Estimated by a model fitted to DFT

ML-estimated r2SCAN+rVV10 gives In2Si2O7(110) covered by V3Ge(110) (remark: this method failed a lab check: work of separation) a work of separation of 3 J/m².
ML-estimated r2SCAN+rVV10 predicts that Sn(110) covered by Nb(111) has a work of separation of 3.2 J/m².
ML-estimated r2SCAN+rVV10 gives Cu3NbS4(110) covered by Co2Si(100) (remark: this method failed a lab check: work of separation) a work of separation of 1.7 J/m².
ML-estimated r2SCAN+rVV10 predicts that Ir2P(100) covered by TaN(11-20) [P-62m] has a work of separation of 3.3 J/m².
ML-estimated r2SCAN+rVV10 gives Mg3NF3(100) covered by Ta2B(211) (remark: this method failed a lab check: work of separation) a work of separation of 1.5 J/m².
ML-estimated r2SCAN+rVV10 predicts that Cs2PbCl6(110) covered by LuMg(110) (remark: this method failed a lab check: work of separation) has a work of separation of 2.7 J/m².
ML-estimated r2SCAN+rVV10 predicts that Fm-3m Cu(100) on Pnma SrHfO3(001) (remark: this method failed a lab check: work of separation) has a work of separation of 1.2 J/m².
ML-estimated r2SCAN+rVV10 predicts that CaAgP(10-10) covered by PtSi(100) (remark: this method failed a lab check: work of separation) has a work of separation of 2.4 J/m².
ML-estimated r2SCAN+rVV10 gives SrSi6N8(100) covered by SrCaSi(100) a work of separation of 2 J/m².
ML-estimated r2SCAN+rVV10 gives BaF2(110) covered by CoPt(001) (remark: this method failed a lab check: work of separation) a work of separation of 0.5 J/m².
ML-estimated r2SCAN+rVV10 predicts that Pd3Sn(111) covered by Cr2AlC(0001) has a work of separation of 4.3 J/m².
ML-estimated r2SCAN+rVV10 predicts that NbAs2(10-1) covered by Mo(100) has a work of separation of 3.4 J/m².
ML-estimated r2SCAN+rVV10 predicts that Cu2ZnGeTe4(001) covered by ZrGe2(010) (remark: this method failed a lab check: work of separation) has a work of separation of 1.8 J/m².
ML-estimated r2SCAN+rVV10 predicts that Co2B(101) covered by tetragonal YSi2(101) has a work of separation of 4.3 J/m².
ML-estimated r2SCAN+rVV10 predicts that the Zr(0001)/C(001) (diamond type) interface (remark: this method failed its lab check) has a work of separation of 4.5 J/m².
ML-estimated r2SCAN+rVV10 predicts that Y2C3(110) covered by LaPd3(110) has a work of separation of 3.2 J/m².
ML-estimated r2SCAN+rVV10 gives Ge(111) covered by Pa(101) (remark: this method failed a lab check: work of separation) a work of separation of 2.6 J/m².
ML-estimated r2SCAN+rVV10 predicts that cubic CdSe(111)A covered by Y5Si3(0001) (remark: this method failed a lab check: work of separation) has a work of separation of 2.2 J/m².
ML-estimated r2SCAN+rVV10 predicts that Tl(0001) on MgO(001) (rock salt structure) (remark: this method failed a lab check: a work of adhesion's change between two substrates) has a work of separation of 0.4 J/m².
ML-estimated r2SCAN+rVV10 gives BeSiN2(100) covered by Ti2O3(11-20) (remark: this method failed a lab check: work of separation) a work of separation of 2.9 J/m².
ML-estimated r2SCAN+rVV10 predicts that NdZn(111) covered by TiB2(0001) has a work of separation of 4.4 J/m².
ML-estimated r2SCAN+rVV10 predicts that Bi2Te2Se(0001) covered by HoRh(110) (remark: this method failed a lab check: work of separation) has a work of separation of 1.5 J/m².
ML-estimated r2SCAN+rVV10 predicts that Sr3GeO(100) covered by SmRh(110) (remark: this method failed a lab check: work of separation) has a work of separation of 1.2 J/m².
ML-estimated r2SCAN+rVV10 gives PbSe(100) covered by LaTe(100) (remark: this method failed a lab check: work of separation) a work of separation of 1.2 J/m².
ML-estimated r2SCAN+rVV10 predicts that CaZrO3(100) covered by LaSn3(110) (remark: this method failed a lab check: work of separation) has a work of separation of 1 J/m².
ML-estimated r2SCAN+rVV10 predicts that Fm-3m Pt(110) on Fm-3m Na2S(110) (remark: this method failed a lab check: work of separation) has a work of separation of 1.6 J/m².
ML-estimated r2SCAN+rVV10 predicts that SrCN2(01-12) covered by MnPd(110) (remark: this method failed a lab check: work of separation) has a work of separation of 0.8 J/m².
ML-estimated r2SCAN+rVV10 predicts that NbSb2(001) covered by CuAu(110) has a work of separation of 2.6 J/m².
ML-estimated r2SCAN+rVV10 gives P-6m2 TaN(11-20) on R-3m PdCoO2(01-15) a work of separation of 3.7 J/m².
ML-estimated r2SCAN+rVV10 gives TlSbTe2(0001) covered by In(110) (remark: this method failed a lab check: work of separation) a work of separation of 0.4 J/m².
ML-estimated r2SCAN+rVV10 gives NbSe2(0001) covered by TiN(100) a work of separation of 1.4 J/m².
ML-estimated r2SCAN+rVV10 predicts that Pm-3n W(100) on Pm-3m ZrRh3(100) has a work of separation of 5.6 J/m².